Neural-network predictions (not calculations).

crystal & space group & case & theory & remark & result \\
\hline
ordered W0.25Mo0.75S2 & P-6m2 & - & ML-HSE & - & ε∞ 11.0 \\
CaO4Rb2Th & P2/m & - & ML-r²SCAN & - & low-frequency dielectric constant 16.3 \\
FeIn2Se6Si & P21212 & - & ML-r²SCAN+rVV10 & - & mh* 8.8 m_0 \\
BeH3O5P & Pna21 & - & ML-r²SCANh & - & ε∞ 2.33 \\
monolayer SnO on Co(0001) & - & - & ML-r²SCAN+rVV10 & - & work per unit area to rigidly separate the interface 1.58 J m-2 \\
potassium trithioantimonate(III) (K3SbS3) & P213 & - & ML-r²SCAN+rVV10 & - & mh* 13.2 m_0 \\
dipotassium hexafluorostannate (K2SnF6) & P-3m1 & F_i & ML-HSE & further charges may be stable & (+/0) defect level above the top of the valence band 1.28 eV \\
CoInTe7Y3 & P63 & - & ML-r²SCAN & - & orientation-averaged linear expansion coefficient α(300 K) 13.6 ppm/°C \\
monolayer SnSe on Sb(01-12) & - & - & ML-r²SCAN+rVV10 & - & work per unit area to rigidly separate the interface 0.46 J m-2 \\
silicon(100)–AgZn interface & - & - & ML-r²SCAN with HSE06 band edges & this method failed a lab check & n-type SBH 0.63 eV \\
Na3Se4V & P-43m & Se_V & ML-r²SCAN with HSE06 band edges & further charges may be stable & (+/0) defect level above the top of the valence band 0.79 eV \\
amorphous Sb57Ti24Si19 oxide & - & - & ML-r²SCAN & a learned potential made the glass & zero-frequency dielectric constant 13.6 \\
BiCrO6Sr2 & C2/m & - & ML-r²SCAN+U & - & G-modulus 60 GPa \\
zinc selenide (001)–titanium phosphide interface & - & - & ML-r²SCAN & - & interfacial energy 0.77 J m-2 \\
BeSe7TeZn7 & P21/c & - & ML-r²SCAN+rVV10 & without LO-TO splitting & highest-frequency Γ mode without LO–TO splitting 474 cm⁻¹ \\
La4Ti15GaN24 & P63/mmc & (21-30) surface & ML-r²SCAN & - & WF 3.21 eV \\
F6RbRh & R-3 & - & ML-r²SCAN & - & heat of formation -2.08 eV per atom \\
(0001) Cu4S4Y surface & P-3m1 & - & ML-r²SCAN & - & WF 5.53 eV \\
β-Ga2O3(100)–Hf3Si2 interface & - & - & ML-r²SCAN with HSE06 band edges & this method failed a lab check & n-type SBH 0.11 eV \\
calcium titanium trioxide (CaTiO3) & R-3 & vacancy-mediated Ca self-diffusion, ion charge: 2, path: the easiest & ML-HSE06 on a learned potential's paths & - & migration barrier Em 0.98 eV \\
alumina–crystalline PtCu interface, with 2 O/nm² at the interface & - & - & ML-r²SCAN & a learned potential made the glass & unrelaxed Wad 1.55 J m-2 \\
K2Sb2Se6Sn & P-3 & - & ML-DD-RSH-CAM with spin-orbit coupling & - & predicted bandgap 1.60 eV \\
(10-12) C6Hf6Sc3Sn4 surface & P-3m1 & - & ML-GGA-PBEsol & - & WF 3.74 eV \\
Nb6Tl4Ga3Sb8Te14 & C2/m & - & ML-r²SCAN+rVV10 & - & predicted bandgap 0.00 eV \\